Machine-learning estimates, not calculations

ML-r2SCAN+rVV10 run on cubic SrPd2 (110)/hexagonal GaN (11-20) stack (remark: this method failed a lab check: work of separation) finished: work of separation W_sep = 1.75 J/m^2
ML-r2SCAN+rVV10 run on TaN (11-20) [P-62m]/tetragonal Sn (110) stack finished: work of separation W_sep = 1.18 J/m^2
ML-r2SCAN+rVV10 run on C2/m NbAs2(10-1) on I4/mcm TiSb2(101) finished: work of separation W_sep = 1.7 J/m^2
ML-r2SCAN+rVV10 run on Sn(100) on In2O3(11−20) (corundum structure) (remark: this method failed a lab check: a work of adhesion's change between two substrates) finished: work of separation W_sep = 0.92 J/m^2